Values estimated by a neural network

[ML-r2SCAN] Al3InB4Se3S9 in R3, No. 146 (remark: without LO-TO splitting): highest Γ-point phonon frequency = 835 cm^-1
[ML-r2SCAN] TlGaSi2O6 (100) in P1, No. 1: surface formation energy = 0.95 J/m²
[ML-r2SCAN] SrZn24AsIr3 in Aea2, No. 41: modulus of elasticity in shear = 47.7 GPa
[ML-HSE06] Sr4CaO5 in I4/m, Cl on O's site (remark: further charges may be stable): ε(1+/0) − Ev = 4.92 eV
[ML-r2SCAN+rVV10] Rb3Al2Cl9 in P-3m1, (10-11) surface, from the bulk band edges: valence band maximum below the vacuum level = 7.23 eV
[ML-r2SCAN] Ba2Pd5In3 (101) in Ibam, No. 72: WF = 3.30 eV
[ML-r2SCAN] Hf2FeCo4NiB2 in P4/mbm, No. 127: E_form = -0.42 eV/atom
[ML-r2SCAN+rVV10 with HSE06 band edges] NdHg(110) [Pm-3m]/BiGaO3(001) [Pcca] interface (remark: this method failed a lab check; 4f levels left out): n-SBH = 0.31 eV
[ML-r2SCAN] KTa3Mo2S14 (0001) in R32, No. 155: valence band maximum below the vacuum level = 4.84 eV
[ML-r2SCAN] Fe70B17Mo13 metallic glass (remark: a learned potential made the glass; the modulus is about 15% above a fully relaxed glass's): elastic modulus (E) = 168 GPa
[ML-r2SCAN] SrCa2Al2N4 in Cc: ε∞ (r2SCAN) = 5.03
[ML-r2SCAN] amorphous SiO2/HfO2 with an oxide layer of 50% Mo and 50% Gd (remark: a learned potential made the glass; this method failed a lab check; the HfO2 is largely crystalline): ΔVth = -0.274 V